Rough figures, taken from calculations and perturbed at random.

Checked the approximate r²SCAN band offset shift (In0.5Al0.5P − In0.5Ga0.5P) for boron incorporated on aluminum, gallium or indium sites at the interface between In0.5Al0.5P and the In0.5Ga0.5P(001) substrate (2D concentration of 1.55×10¹⁴ atoms per cm²) and got about 0.0 eV.
For reference, the approximate r2SCAN+rVV10 separation work for R-3m LiPb(01-12) on P21/c As2Se3(010) (remark: this method failed a lab check: work of separation) is about 1.18 J/m^2.
[approximate HSE] The interfacial segregation energy (Si bulk reference) for antimony occupying the silicon site at the interface of GaP grown on (001)-oriented silicon (2D concentration of 1.69×10¹⁴ atoms per cm²) is 0.02 eV.
Estimated pair binding energy (neutral defects, isolated defects minus complex) for B on Ga's site next to interstitial H in zinc-blende GaAs (F-43m) (approximate HSE): about 1.27 eV.
Question: For Al on Ga's site next to Mg on Ga's site in β-Ga2O3 (C2/m), what is the pair binding energy (Fermi level at the host's own trapped hole's level, isolated defects minus complex) in approximate HSE? Answer: about 0.21 eV.
Applied to a ZrGe contact on InAlAs2(001) (remark: this method failed its lab check), approximate r2SCAN with HSE06 band edges gives the electron injection barrier as 0.22 eV.
The approximate r²SCAN data give the trap level E_t − E_v (+3/+2) for a complex of Cu at an interstitial site and Ba on the Hf site in monoclinic HfO2 (remark: Ba_Hf–Cu_i(+3) may not be converged; the host may rearrange around Ba_Hf–Cu_i(+3)) as about 0.3 eV.
